Ir2Al4La3Sr (space group R-3m) | ML-r2SCAN meta-GGA | room-temperature resistivity 95 μΩ·cm
Ca3Zr4As4Pt (space group P4/mbm) | ML-r2SCAN meta-GGA | room-temperature resistivity 62 μΩ·cm
W12C12H (space group P1) | ML-PBEsol + spin-orbit coupling | room-temperature resistivity 22.5 μΩ·cm
La4Ni3Ir (space group Pmm2) | ML-r2SCAN meta-GGA | room-temperature resistivity 42.3 μΩ·cm
Bi8Cd3Zn3TeSe (space group R-3m) | ML-r2SCAN meta-GGA | room-temperature resistivity 77 μΩ·cm
Ni3Sc18C8N4 (space group I4mm) | ML-r2SCAN meta-GGA | room-temperature resistivity 52 μΩ·cm
Ir2Os4Th3Sc3 (space group P-3m1) | ML-r2SCAN meta-GGA | room-temperature resistivity 7.2 μΩ·cm
Ga2In3La2Sr6 (space group P3) | ML-r2SCAN meta-GGA | room-temperature resistivity 204 μΩ·cm
W8Rh2Pd5Nb5 (space group Cmm2) | ML-DFT (PBEsol) | room-temperature resistivity 34.0 μΩ·cm
SnAgSc (space group P6_3mc) | ML-r2SCAN meta-GGA | room-temperature resistivity 33.5 μΩ·cm
Ir2BaC2 (space group I4/mmm) | ML-r2SCAN meta-GGA | room-temperature resistivity 28.0 μΩ·cm
InLaS2 (space group P4/mmm) | ML-r2SCAN meta-GGA | room-temperature resistivity 57 μΩ·cm
Sn5InLa2 (space group Pbam) | ML-r2SCAN meta-GGA | room-temperature resistivity 32.4 μΩ·cm
WC (space group I41/amd) | ML-r2SCAN meta-GGA | room-temperature resistivity 14.8 μΩ·cm
FeN3 (space group Fm-3m) | ML-DFT (PBEsol) | room-temperature resistivity 39.1 μΩ·cm
PdRu (space group R-3m) | ML-DFT (PBEsol) | room-temperature resistivity 10.9 μΩ·cm
GaIrLa (space group I4_1md) | ML-r2SCAN meta-GGA | room-temperature resistivity 91 μΩ·cm
Zr5GeP3 (space group P6_3/mcm) | ML-PBEsol + spin-orbit coupling | room-temperature resistivity 60 μΩ·cm
SnY (space group Cmcm) | ML-r2SCAN meta-GGA | room-temperature resistivity 29.8 μΩ·cm
CoTbSb2 (space group Cmcm) | ML-r2SCAN meta-GGA | room-temperature resistivity 39.1 μΩ·cm
NaCu2O3 (space group Cmmm) | ML-r2SCAN meta-GGA | room-temperature resistivity 23.7 μΩ·cm
Ga3Pd (space group Immm) | ML-r2SCAN meta-GGA | room-temperature resistivity 21.5 μΩ·cm
InPd2Y2 (space group P4/mbm) | ML-r2SCAN meta-GGA | room-temperature resistivity 34.5 μΩ·cm
Hf3InC2 (space group P63/mmc) | ML-r2SCAN meta-GGA | room-temperature resistivity 16.2 μΩ·cm